Formula	Symmetry	Theory	CBM effective mass [m_0]
NaCrMnO6	P21/c	ML-r²SCAN+U	15.0